ML estimates for known or invented materials

RhPdZn (space group P4/nmm)
functional: ML-r2SCAN+rVV10
estimated band gap Eg: 0.00 eV

Ta₂In₃ (space group P3̄m1), indium–tantalum anti-site defect pair, charge: 0
functional: ML-r2SCAN meta-GGA
formation energy of a close antisite pair: 1.67 eV

Ti₃Ru₂Se₈ (space group C2/m), neutral Ti vacancy, Ti-rich
functional: ML-r2SCAN meta-GGA
E_f: 3.86 eV

Sr₂Y₃Sn₄ (space group P2₁/c)
functional: ML-r2SCAN meta-GGA
heat of formation: -0.87 eV atom⁻¹

SrSc2SiN4 (space group Cmcm)
functional: ML-r2SCAN meta-GGA
electron effective mass: 0.55 m_0

Hf₂Ga₃/InGaP₂ (001) interface
functional: ML-r2SCAN with HSE06 band edges
remark: this method failed a lab check
Ec − EF at the interface: 0.79 eV

glassy Hf₀.₅₅Ti₀.₁₉Bi₀.₁₅Zr₀.₁₁O₁.₉₂₅
functional: ML-r2SCAN+rVV10
remark: a learned potential made the glass
energy of formation: -3.35 eV atom⁻¹

AgGa(SO₄)₂ (space group C2/m)
functional: ML-r2SCAN meta-GGA
G-modulus: 29.0 GPa

HfNb₂Tc (space group Immm)
functional: ML-r2SCAN meta-GGA
remark: without LO-TO splitting
maximum zone-center phonon frequency (no LO-TO splitting): 232 cm-1

glassy Al₀.₅₃Na₀.₃₄P₀.₀₇Si₀.₀₆O₁.₂₆
functional: ML-r2SCAN with HSE06's shift
remark: a learned potential made the glass; this method failed a lab check
estimated band gap energy by the Tauc method: 5.38 eV

Ba₅Pd₅Pb (space group P6̄m2)
functional: ML-r2SCAN meta-GGA
bulk resistivity at room temperature: 76 μΩ-cm

Ba₂Au₅Ta₂ (space group P4/mmm)
functional: ML-r2SCAN meta-GGA
ωp: 3.82 eV

RbAgP2O6 (space group P21/c)
functional: ML-r2SCAN meta-GGA
effective mass of a hole (m*h): 15.9 m_0

Pd (111) on HfSi₂ (111)
functional: ML-r2SCAN+rVV10
remark: this method failed a lab check
W_sep: 4.20 J m-2

Rb₂MnCoCl₈ (space group P1̄)
functional: ML-r2SCAN+U+rVV10
effective mass of a hole (m*h): 5.1 m_0

ErMnSi (space group P6̄2m)
functional: ML-r2SCAN meta-GGA
K0: 89 GPa